Rough figures, taken from calculations and perturbed at random.

System: an orthorhombic BaCu2Se2(001)/tetragonal Ag2BaGeS4(110) stack; functional: approximate r²SCAN+rVV10 with HSE06 band edges; valence band lineup (BaCu2Se2 measured from Ag2BaGeS4): 0.05 eV.
Property: charge-state transition level (−2/−1) referenced to the VBM; system: the P–vacancy complex (PSi–VSi) in 4H-silicon carbide (remark: P_Si–v_Si can rearrange into a lower defect); approximate DFT-HSE06 value: about 1.6 eV.
Estimated work of separation for I4/m Ta4N5(001) on I41md NbAs(001) (approximate r²SCAN+rVV10): 3.30 J/m².
For the binding energy of the complex (neutral pair from neutral constituents, isolated defects minus complex) of the B–P complex (BSi–PSi) in zinc-blende GeSi (ordered alloy) (remark: B_Si–P_Si(0) can rearrange into a lower defect; B_Si(-1) can rearrange into a lower defect; P_Si(+1) can rearrange into a lower defect), approximate DFT-HSE06 yields about 1.19 eV.
If approximate DFT-HSE06 is used for the La–Mg complex (LaAl–MgAl) in corundum (aluminum oxide), the resulting binding energy of the complex (neutral pair from neutral constituents, isolated defects minus complex) is about 0.58 eV.
For the valence band lineup (Gd2Ti2O7 measured from SrO) for a pyrochlore Gd2Ti2O7(100)/cubic SrO(100) stack (remark: 4f levels left out), the approximate r²SCAN+rVV10 with HSE06 band edges value is -0.79 eV.
System: vacancy-assisted diffusion of substitutional Ca on Al sites in AlN (aluminum nitride) (4- charge state) (remark: The guest and the vacancy have formal charges of one sign, so they may repel, and be kept together only by the definition); functional: approximate DFT-r2SCAN; highest transition state energy for dopant hopping: 0.83 eV.
In the approximate DFT-r2SCAN description of Cu as an interstitial at the interface of In0.25Ga0.75As on GaAs(001) (1.56×10¹⁴ per cm²), the interstitial energy in the In0.25Ga0.75As interior with respect to the main interface site is -0.1 eV.
Question: For the C–F complex (C(N)–F(i)) in GaN (gallium(III) nitride) (remark: C_N–F_i can rearrange into a lower defect), what is the charge-state transition level (−2/0) referenced to the VBM in approximate DFT-r2SCAN? Answer: about 1.45 eV.
For the TiSe2–1L MoTe2 interface (remark: this method failed a lab check: a barrier's change between two contacts, against spectra), the hole injection barrier at the approximate r²SCAN+rVV10 with HSE06 band edges level of theory is -0.1 eV.
Based on approximate DFT-HSE06, the metastable charge-state transition level (−1/0) under the CBM for the Ge–Zn complex (GeAl–ZnAl) in alpha-aluminum oxide is estimated at 1.14 eV.
The dopant–vacancy binding energy (positive for a bound pair) that approximate DFT-r2SCAN assigns to vacancy-assisted diffusion of substitutional vanadium on Nb sites in Nb (niobium metal) is about 0.26 eV.
Based on approximate DFT-r2SCAN, the ΔE_seg per defect for a Σ5(310) grain boundary in tungsten with sulfur replacing the host atom at the small-volume site is estimated at about -3.51 eV.
